# Values estimated by a neural network (not calculations)

When TiCrPdO6 (P4_2nm) is calculated with ML-HSE, the predicted E_gap is 1.66 eV. We ran ML-HSE on YAsO4 (I4_1/a) and found that its predicted E_gap is 6.18 eV.